Compound  Space group  Method  Predicted VBM–CBM gap [eV]
Al3Ga2KTe2Se6  C2  ML-r2SCAN+rVV10  2.27